A (2 1 0) slab of Mg₂Cd₂TeSe₃ in C2, monoclinic was studied in ML-r2SCAN+rVV10, where its surface energy σ equals 0.5 J/m^2.
A (3 1 0) slab of SrSc₃N in Pm3̄m, cubic was studied in ML-r2SCAN, where its surface energy σ equals 0.9 J/m^2.
Within ML-r2SCAN, a (123̄1) slab of Sr₉Pd₁₆Pb₆S₁₃ in P6̄, hexagonal is found to have a surface energy σ of 0.7 J/m^2.
The (111) surface of LiSrP in P4/nmm was studied in ML-r2SCAN, where its surface energy σ equals 0.7 J/m^2.
Within ML-r2SCAN+rVV10, a (3 3 1̄) slab of KAgYCl₅ in C2/c, monoclinic is found to have a surface energy σ of 0.3 J/m^2.
Within ML-r2SCAN, the (0001) surface of SrCoN2 in P3m1 is found to have a surface energy σ of 0.8 J/m^2.
A (0 1 0) slab of Ag₄ZnP₁₂ in P2₁/c, monoclinic was studied in ML-r2SCAN, where its surface energy σ equals 0.6 J/m^2.
A (101̄1) slab of copper scandium oxide (CuScO₂) in R3̄m, rhombohedral was studied in ML-r2SCAN+U+rVV10, where its surface energy σ equals 1.5 J/m^2.